# Neural-network predictions for possibly hypothetical materials (not calculations)

With ML-r²SCAN+rVV10, we obtain for the ordered Ga0.875Al0.125P (111) surface in F-43m a predicted surface gap of 0.97 eV. With ML-r2SCAN meta-GGA, we obtain for the Ca3Am3ScV3O12 (31-2) surface in Cm a predicted surface gap of 0.27 eV. With ML-r2SCAN meta-GGA, we obtain for the CsOF (011) surface in P-1 a predicted surface gap of 2.04 eV. With ML-r2SCAN meta-GGA, we obtain for the Sc2Ni8TeO13 (111) surface in C2/c a predicted surface gap of 0.76 eV. With ML-r²SCAN+rVV10, we obtain for the Tl6SI4 (201) surface in P4/mnc a predicted surface gap of 1.73 eV. Calculations on the CsTa3O6(TeO3)2 (10-12) surface in P-3m1 with ML-r2SCAN meta-GGA yield a predicted surface gap of 2.51 eV. Calculations on the (-111) surface of FePF6 in P-1 with ML-r²SCAN+U yield a predicted surface gap of 2.76 eV. Calculations on the KY(SeO3)Cl2 (010) surface in P-1 with ML-r2SCAN meta-GGA yield a predicted surface gap of 4.99 eV. With ML-r²SCAN+rVV10, we obtain for the InPS4 (001) surface in P21/c a predicted surface gap of 2.33 eV. With ML-r2SCAN meta-GGA, we obtain for the Be3BN3 (110) surface in P4/mmm a predicted surface gap of 2.29 eV. Calculations on the ordered Zn0.8Cd0.2S (1110) surface in I-4m2 with ML-r2SCAN meta-GGA yield a predicted surface gap of 2.31 eV. Calculations on the BaTa6O16 (001) surface in Cm with ML-r2SCAN meta-GGA yield a predicted surface gap of 2.99 eV. With ML-r2SCAN meta-GGA, we obtain for the NaBiCl4 (101) surface in I41/a a predicted surface gap of 3.78 eV. Calculations on the (10-1) surface of C6H12Ag2O6Sb2Zn2 in P21/c with ML-r²SCAN+rVV10 yield a predicted surface gap of 2.83 eV. With ML-r²SCAN+rVV10, we obtain for the H2BiN (101) surface in I-42d a predicted surface gap of 0.95 eV. With ML-r²SCAN+rVV10, we obtain for the InSb (100) surface in F-43m a predicted surface gap of 0.14 eV. Calculations on the TmCr4Bi3Cl4O16 (31-3) surface in C2/m with ML-r2SCAN meta-GGA (remark: 4f levels left out) yield a predicted surface gap of 1.57 eV. With ML-r2SCAN meta-GGA, we obtain for the Mg2SeO5 (011) surface in Cmcm a predicted surface gap of 2.48 eV. With ML-r2SCAN meta-GGA, we obtain for the HfGeO4 (1-10) surface in P1 a predicted surface gap of 3.57 eV. Calculations on the (011) surface of PbHfS4 in Cmcm with ML-r²SCAN+U yield a predicted surface gap of 0.54 eV. With ML-r²SCAN+rVV10, we obtain for the Zn2TeO (001) surface in I-42d a predicted surface gap of 1.11 eV. Calculations on the Sr2As7Cl (50-2) surface in P21/m with ML-r²SCAN+rVV10 yield a predicted surface gap of 1.12 eV. With ML-r²SCAN+U, we obtain for the FeAs2O6 (0001) surface in P-31m a predicted surface gap of 1.87 eV. Calculations on the (001) surface of Ba2Pd(PS4)2 in C2/m with ML-r2SCAN meta-GGA yield a predicted surface gap of 1.57 eV. Calculations on the Eu(GaH4)2 (010) surface in Pbcn with ML-r2SCAN meta-GGA yield a predicted surface gap of 1.09 eV. Calculations on the Ca3Se2S (001) surface in Immm with ML-r²SCAN+rVV10 yield a predicted surface gap of 2.46 eV. Calculations on the Ba(O2)2 (010) surface in P21/c with ML-r2SCAN meta-GGA yield a predicted surface gap of 0.45 eV. Calculations on the Fe3O2F5 (100) surface in P21/c with ML-r²SCAN+U yield a predicted surface gap of 2.40 eV. With ML-r2SCAN meta-GGA, we obtain for the KAg3O2 (121) surface in Ibam a predicted surface gap of 0.81 eV. Calculations on the Ca2AsN3 (110) surface in Cmc21 with ML-r2SCAN meta-GGA yield a predicted surface gap of 2.64 eV. Calculations on the Mg4Sb2O9 (113) surface in P-1 with ML-r2SCAN meta-GGA yield a predicted surface gap of 2.28 eV. Calculations on the CaZn2N2 (0001) surface in P-3m1 with ML-r2SCAN meta-GGA yield a predicted surface gap of 0.98 eV.